Values estimated by a neural network for known or invented materials.

* TaNi2/AlAs(110) Schottky contact: ML-r2SCAN meta-GGA interfacial energy 1.1 J/m^2